According to ML-r2SCAN with HSE06's shift, amorphous Hf-Te-Se-P (30 at.% Te, 21 at.% Se and 6 at.% P, balance Hf) (remark: a learned potential made the glass; this method failed a lab check) has an estimated optical band gap Eg from the Tauc plot of 1.95 eV.